Predictions of a model fitted to DFT for possibly hypothetical materials (not simulated directly)

| Compound | Space group | Functional | Shear elastic modulus [GPa] |
|---|---|---|---|
| monoclinic C10H16O5 | P2_1/c | ML-r2SCAN+rVV10 | 6.4 |
| Cu6GaAl | P-6m2 | ML-r2SCAN | 53 |
| rhombohedral BaCa2V2O8 | R-3 | ML-r2SCAN+U | 41.6 |
| SrCoIn4 | Cmcm | ML-r2SCAN | 30.4 |